ML estimates for real and hypothetical materials (not first-principles results).

ML-r2SCAN meta-GGA gives Li2FeF4 in Pbam a θ$_{D}$ of 456 K.

ML-r2SCAN meta-GGA predicts that Y2VZnFeSi3 in I-4m2 has a θ$_{D}$ of 456 K.

ML-r2SCAN meta-GGA gives Zr$_{3}$NbRh$_{2}$ in #123 a θ$_{D}$ of 270 K.

ML-r2SCAN+U predicts that Sb$_{2}$PdO$_{8}$ in #12 has a θ$_{D}$ of 370 K.

ML-r2SCAN meta-GGA predicts that ordered AgLaTe$_{0.5}$S$_{1.5}$ in #5 has a θ$_{D}$ of 221 K.

ML-r2SCAN meta-GGA predicts that LaWN$_{3}$ in #40 has a θ$_{D}$ of 376 K.

ML-r2SCAN meta-GGA gives YRhFe$_{2}$ in #123 a θ$_{D}$ of 298 K.

ML-r2SCAN meta-GGA gives AlPt$_{6}$Ti in #123 a θ$_{D}$ of 332 K.

ML-r2SCAN meta-GGA predicts that CaRh2GaSi in I4mm has a θ$_{D}$ of 389 K.

ML-r2SCAN meta-GGA predicts that CsAuTe in Pmma has a θ$_{D}$ of 107 K.

ML-r2SCAN meta-GGA gives Ge4LaNi4Sr in #123 a θ$_{D}$ of 314 K.

ML-r2SCAN meta-GGA gives LaHfVCu$_{4}$Ni$_{4}$ in #129 a θ$_{D}$ of 315 K.